README: all listed values are machine-learned estimates of what the stated method would give and should not be cited as calculations or measurements. Some random noise has been added.

Density functional theory with estimated r2SCAN puts the relaxed work of adhesion for tin(100) in contact with Sc-ended scandium diboride (0001) across an interface containing nitrogen at a coverage of 0.83 ML (remark: not checked against measurements) at 1.7 J/m2.
If you need the binding energy (positive if they attract) (between neutral defects) for P replacing Zr complexed with an O vacancy defect in baddeleyite (zirconium dioxide), estimated HSE06 gives about 0.7 eV.
Entry for a complex of Co at the Si position and interstitial Co in zircon (ZrSiO4): estimated HSE06 pair binding energy (neutral pair from neutral constituents, > 0 is attractive) = 5.7 eV.
Estimated binding energy (positive if they attract) (between neutral defects) for the F-Sb pair (Fᵢ–Sb(O)) in tetragonal GeO₂ (estimated HSE06): 3.3 eV.
Estimated HSE06 puts the binding energy Eb (neutral pair from neutral constituents, energy cost of separating the pair) for interstitial O next to interstitial Pt in 2H-WSe2 (P63/mmc) at 0.9 eV.
Next is iridium(111) on corundum-structured indium oxide (0001) with an amount of magnesium equivalent to 0.62 ML where the two meet (remark: not checked against measurements), where estimated r2SCAN puts the relaxed work of adhesion at about 2.01 J/m2.
The binding energy (positive if bound) for neutral defects that estimated HSE06 assigns to a defect pair of a hafnium interstitial and a zinc interstitial in tungstenite (WS₂) (P6₃/mmc) is 0.66 eV.
Question: For α-germanium containing the oxygen interstitial attached to a dopant-vacancy complex of composition As4V, what is the capture energy (drop in energy on adding one neutral interstitial to the neutral cluster) in estimated HSE06? Answer: 0.37 eV.
Estimated relaxed work of adhesion for the interface between tin(100) and PdCoO2(01-12) containing 9.7 atoms/nm² of hydrogen (remark: not checked against measurements) (estimated r2SCAN): 0.9 J/m2.
With exchange and correlation described by estimated HSE06, the binding energy (positive if they attract) (between neutral defects) for a S self-interstitial paired with the Au interstitial (S_{i}–Au_{i}) in 2H-moly disulfide is 0.7 eV.
Using estimated HSE06, we find that the pair binding energy for neutral pair from neutral constituents (positive if bound) for a vanadium atom occupying a Ge lattice site adjacent to a Fe atom occupying a Si lattice site in zincblende SiGe (ordered alloy phase) is 2.7 eV.
With estimated HSE06, the association energy (neutral pair from neutral constituents, positive if bound) for the (Sb(O)–Si(Sr)) defect complex in antiferrodistortive TiSrO3 is 4.8 eV.
At the estimated r2SCAN level, the interface segregation energy (referenced to the dopant inside the semiconductor, negative if the best interface site attracts it) for a single gold interstitial where yttrium monosilicide meets germanium(110) (remark: an idealized interface) is -2.6 eV.
With the estimated r2SCAN functional, the relaxed work of separation (cost per unit area of detaching the film, with the impurity on the more favourable face) for the copper(111)-on-B-ended niobium diboride (0001) interface carrying hydrogen at an areal density of 10.7 nm^-2 (remark: not checked against measurements) works out to about 0.8 J/m2.
For an interface holding 8.9 oxygen atoms per square nanometre between silver(111) and tantalum(V) nitride (110) (remark: not checked against measurements), the separation energy per unit area (after relaxation, impurity kept on the side that minimizes the energy) expected from estimated r2SCAN is 1.3 J/m2.
The estimated r2SCAN number for the interface segregation energy (referenced to the dopant inside the semiconductor, negative if the best interface site attracts it) of an extra manganese atom between lattice sites at the junction of niobium pentoxide and silicon(001) (remark: an idealized interface; a learned potential made the glass) is -0.5 eV.
The table lists the estimated r2SCAN interface segregation energy (referenced to the dopant inside the semiconductor, negative if the best interface site attracts it) for one beryllium atom in place of a host Ge atom at the buried interface of AlLaO3-covered germanium(001) (remark: an idealized interface; a learned potential made the glass) as -2.5 eV.
Entry for the V3Ge/SiGe(110) interface with substitutional boron on the Si site (remark: an idealized interface): estimated r2SCAN best-site segregation energy (interface minus semiconductor interior) = about -1.15 eV.
